# A fitted model's guesses (not simulated directly)

Nd5Co19P12 in P-62m, No. 189
functional: ML-r2SCAN
ρλ product along the best axis: 29.2 ×10⁻¹⁶ Ω m²

Pa2VCu2Si2Pt in I4mm, No. 107
functional: ML-PBEsol
DOS at EF: 1.00 per eV per atom

Sc3CuSiS7 in P63
functional: ML-r2SCAN
electron Fröhlich coupling constant: 1.29

Pd4Si5Zn2 in P4332
functional: ML-r2SCAN
formation enthalpy with spin-orbit coupling: -0.32 eV atom⁻¹

NaReSiO6 in P2/c, No. 13, (011) facet
functional: ML-r²SCAN+rVV10
position of filled surface states above the valence band edge: 0.480 eV

CaNbGe3 in P63/mmc, No. 194
functional: ML-r2SCAN
lowest plasma frequency ωp: 2.82 eV

Ba7SrCu4Po4O24 in P1
functional: ML-r2SCAN
vibrational contribution to the free energy at 600 K: -101 meV per atom

Li3WO4Cl in Cmm2, No. 35
functional: ML-r²SCAN shifted to the HSE06 gap
lowest photon energy with direct absorption coefficient α_dir ≥ 10 μm⁻¹: 6.74 eV

Bi2SbS3 in P-3m1, No. 164
functional: ML-r²SCAN+rVV10
reflectance at a wavelength of 450 nm: 51.3 %

La2Rh4CuSb3 in P-4m2, No. 115
functional: ML-r2SCAN
imaginary part of the interband dielectric function at 1.5 eV: 19.9

Ba4Ge3O10 in Cmce, No. 64
functional: ML-r²SCAN+U
valence-band density-of-states effective mass: 10.1 m_0

mercuric chromate (HgCrO4) in Pmn21, No. 31
functional: ML-r²SCAN shifted to the HSE06 gap
refractive index n (λ = 589 nm): 2.47

CsCu4Sb2P3 in I4/mmm, No. 139
functional: ML-r2SCAN
magnetic ordering temperature in the mean-field approximation: 125 K

LaScAgRh in F-43m, No. 216
functional: ML-r2SCAN
cohesive energy (E_coh): 4.51 eV atom⁻¹

Ca2Sn7In in P-4m2, No. 115
functional: ML-r2SCAN
imaginary part of the interband dielectric function at 1.5 eV: 30.0

Cu2CdSiSeS3 in Cm, No. 8, point defect Mn_Cu
functional: ML-HSE06
remark: further charges may be stable
Ec − ε(0/+): 0.13 eV

Na3CrO3N in Pmn21, No. 31
functional: ML-r2SCAN
largest thickness-shear coupling k²: 14.6 %

ordered BaSr1.5Ca0.5MgSi2O8 in Pm, No. 6
functional: ML-r2SCAN
mass density: 4.42 g/cm3

Sr3Ca8La2Sc12Pb25 in P4/mmm, No. 123
functional: ML-r2SCAN
Fermi-level density of states: 0.398 per eV per atom

Y10O3 in R-3m, No. 166, neutral point defect V_Y
functional: ML-r²SCAN+rVV10
total magnetic moment change ΔM upon vacancy formation: 0.556 μB

CdSc4Hf(AsO4)6 in Imm2, No. 44
functional: ML-r²SCAN shifted to the HSE06 gap
Abbe number (νd): 45.7

V18H26S4O12Ga in P-1
functional: ML-r²SCAN+rVV10
elastic stiffness constant C33: 129 GPa

Ti2Pd8P in Immm, No. 71
functional: ML-r2SCAN
width of the hyperbolic region: 0.000 eV

SrYGa2 in P4/mmm, No. 123
functional: ML-r2SCAN
DOS at EF: 0.518 per eV per atom